Surrogate-model predictions

TiO2(110) [P42/mnm]/Na3OCl(110) junction
functional: ML-estimated r2SCAN+rVV10
work of separation per unit area: 0.68 J/m^2

Ru(10-11)/Ca2Al2O5(110) junction
functional: ML-estimated r2SCAN+rVV10
remark: this method failed a lab check: work of separation
work of separation per unit area: 1.54 J/m^2